ML estimates for known or invented materials (not first-principles results)

Calculations on a Zr<sub>3</sub>Os electrode on Al<sub>2</sub>O<sub>3</sub> with ML-r²SCAN (remark: a learned potential made the glass; this method failed a lab check) yield a metal gate effective work function of 3.63 eV. With ML-r²SCAN, we obtain for a Ta<sub>3</sub>Ti electrode on Al<sub>2</sub>O<sub>3</sub> (remark: a learned potential made the glass; this method failed a lab check) a metal gate effective work function of 3.79 eV. Calculations on a crystalline PtW electrode on HfO<sub>2</sub>, with 2 O/nm² at the interface with ML-r²SCAN (remark: a learned potential made the glass; this method failed a lab check) yield a metal gate effective work function of 4.64 eV. Calculations on a BiGa electrode on Al<sub>2</sub>O<sub>3</sub> with ML-r²SCAN (remark: a learned potential made the glass; this method failed a lab check) yield a metal gate effective work function of 4.17 eV. Calculations on a PdNi electrode on Al<sub>2</sub>O<sub>3</sub>, with 7 O/nm² at the interface with ML-r²SCAN (remark: a learned potential made the glass; this method failed a lab check) yield a metal gate effective work function of 6.28 eV. Calculations on a crystalline Cu electrode on ZrO<sub>2</sub>, with 4.5 O/nm² at the interface with ML-r²SCAN (remark: a learned potential made the glass; this method failed a lab check) yield a metal gate effective work function of 5.38 eV. With ML-r²SCAN, we obtain for a Sn<sub>3</sub>Ni electrode on ZrO<sub>2</sub>, with 2 O/nm² at the interface (remark: a learned potential made the glass; this method failed a lab check) a metal gate effective work function of 4.51 eV. With ML-r²SCAN, we obtain for a crystalline Al<sub>3</sub>Nb electrode on Al<sub>2</sub>O<sub>3</sub> (remark: a learned potential made the glass; this method failed a lab check) a metal gate effective work function of 3.76 eV. Calculations on a Be<sub>3</sub>Ti electrode on HfSiO<sub>4</sub>, with 2 O/nm² at the interface with ML-r²SCAN (remark: a learned potential made the glass; this method failed a lab check) yield a metal gate effective work function of 3.99 eV. With ML-r²SCAN, we obtain for Sc3Tc on amorphous ZrO2 (remark: a learned potential made the glass; this method failed a lab check) a metal gate effective work function of 3.57 eV. With ML-r²SCAN, we obtain for SbAl on amorphous Al2O3 (remark: a learned potential made the glass; this method failed a lab check) a metal gate effective work function of 3.76 eV. Calculations on a crystalline Ta<sub>3</sub>HfN<sub>4</sub> electrode on Al<sub>2</sub>O<sub>3</sub> with ML-r²SCAN (remark: a learned potential made the glass; this method failed a lab check) yield a metal gate effective work function of 4.72 eV.